DyNaO2 in Fd-3m, No. 227
functional: ML-r2SCAN
stiffness coefficient c11: 191 GPa

Zn4Sc3Nd8La in P4/mmm, No. 123
functional: ML-r2SCAN
stiffness coefficient c11: 72 GPa

C13H14I2N2Sr in P21/m
functional: ML-r2SCAN+rVV10
stiffness coefficient c11: 20 GPa

In4Ta5 in P63/mcm, No. 193
functional: ML-r2SCAN
stiffness coefficient c11: 257 GPa